## ordered AlAs0.25P0.75 (P-43m), Te substituting for P
ML-r2SCAN+rVV10 with HSE06 band edges results
remark: further charges may be stable
E(+/0) - E_VBM: 1.97 eV

## BeGeB2N4 (I-4), N on B's site
ML-r2SCAN with HSE06 band edges results
remark: further charges may be stable
E(+/0) - E_VBM: 2.50 eV